Surrogate-model predictions

Calculations on Sr on Al's site next to Zn on Al's site in alpha-Al2O3 in R-3c with ML-estimated HSE (remark: shallow levels aren't counted) yield a charge-state transition level (0/−1) under the CBM of 6.79 eV.
With surrogate HSE, we obtain for Al on Ga's site next to Fe on Ga's site in zinc-blende GaP in F-43m (remark: shallow levels aren't counted) a charge-state transition level (0/−1) under the CBM of 1.4 eV.
With ML-HSE, we obtain for Se_{O}–Ag_{Hf} in ferroelectric orthorhombic HfO2 (remark: shallow levels aren't counted) a charge-state transition level (+1/−1) under the CBM of 3.99 eV.
With ML-predicted HSE, we obtain for Sn_{Ga}–Ba_{Ga} in beta-Ga2O3 in C2/m (remark: shallow levels aren't counted) a charge-state transition level (+1/0) under the CBM of 3.22 eV.
Calculations on V_{C}–Sc_{Si} in zinc-blende SiC with ML-estimated HSE (remark: shallow levels aren't counted) yield a charge-state transition level (0/−1) under the CBM of 0.18 eV.
With estimated HSE, we obtain for Mn_{i}–Li_{In} in bixbyite In2O3 in Ia-3 (remark: shallow levels aren't counted) a charge-state transition level (+1/0) under the CBM of 0.19 eV.
Calculations on Hf on Zn's site next to interstitial Na in zinc-blende ZnSe in F-43m with ML-predicted HSE (remark: shallow levels aren't counted) yield a charge-state transition level (+3/+2) under the CBM of 0.86 eV.
With ML-estimated HSE, we obtain for Co on Ge's site next to P on Ge's site in zinc-blende SiGe in F-43m (an ordered alloy) (remark: shallow levels aren't counted) a charge-state transition level (+1/0) under the CBM of 0.73 eV.